Calculated results with some random noise added

monoclinic HfO2 (P21/c), S on O's site next to S on O's site by approximate HSE06 (remark: a level of S_O–S_O may be missing) → pair binding energy (EF = Ev + Eg/2, positive means attraction) 0.69 eV